Machine-learning estimates, not calculations

SiC, O_C bound to a nearest-neighbour C vacancy, q = -2, 3C
functional: surrogate r2SCAN
energy barrier for diffusion (excluding formation): 3.84 eV